Machine-learning estimates, not calculations

wurtzite GaN in P63mc, interstitial nitrogen beside beryllium at a gallium site
functional: estimated HSE06
remark: shallow levels aren't counted
ε(+2/+1) − E_V: 0.87 eV

4H-SiC, complex of a Mg_Si substitution and sulfur on the carbon site
functional: ML-predicted HSE06
charge-conserving binding energy for Mg_Si(-1) + S_C(+2) → Mg_Si–S_C(+1): 1.86 eV